Learned estimates of DFT results (not first-principles results).

ML-HSE06 on a learned potential's paths run on tetragonal Y18HfU3O38 [No. 127], oxygen diffusion via vacancies, ion charge: -2, path: the easiest finished: migration energy barrier = 0.83 eV
ML-HSE06 run on tetragonal ScTeCl [No. 129] finished: heat of formation = -1.81 eV/atom
ML-r²SCAN+rVV10 run on C18H17F3Te2 [P-1] finished: hole mass = 4.5 m_e
ML-r2SCAN run on triclinic KSnO(AsO4) [No. 1] finished: hole mass = 4.6 m_e